# Approximate values from a learned model for real and hypothetical materials

When K9Co4O13 (space group P1) is calculated with ML-DFT-r2SCAN, the lowest energy among non-FM spin configurations, referenced to FM is -106 meV per magnetic atom. When La3MoO6 (space group C2/m) is calculated with ML-DFT-r2SCAN, the estimated smallest direct band-gap energy E_g,dir is 1.51 eV.